Surrogate-model predictions for materials that may not exist.

When tetragonal Zr2Fe(3 3 2) is calculated with ML-DFT (r2SCAN), the work function is 3.72 eV.

We ran ML-DFT (r2SCAN) on Ta3GeC(0 1 -1) (#1) and found that its work function is 4.06 eV.

We ran ML-DFT (r2SCAN) on Ni5Pt12Rh10(1 1 0) (#123) and found that its work function is 5.18 eV.

We ran ML-r2SCAN+rVV10 on Th2TeSe(10-14) (#166) and found that its work function is 2.74 eV.

We ran ML-r2SCAN+rVV10 on NdMnCo3Ge(0 1 0) (#26) and found that its work function is 3.66 eV.

When La3Ni2Ge2(1 0 0) (#57) is calculated with ML-DFT (r2SCAN), the work function is 2.73 eV.

We ran ML-DFT (r2SCAN) on MoPd5(11-20) (#167) and found that its work function is 4.77 eV.

When Ca2ZnGe2(1 3 0) (#72) is calculated with ML-DFT (r2SCAN), the work function is 3.26 eV.

When NiPt2Sn8(-1 1 1) (#2) is calculated with ML-DFT (r2SCAN), the work function is 4.33 eV.

When Zr3Cd2B4(21-31) (#160) is calculated with ML-DFT (r2SCAN), the work function is 3.85 eV.

We ran ML-DFT (r2SCAN) on Ca2RhPd3(20-25) (#166) and found that its work function is 3.29 eV.

When Ir2Mo3Si3(1 2 1) (#72) is calculated with ML-DFT (r2SCAN), the work function is 4.73 eV.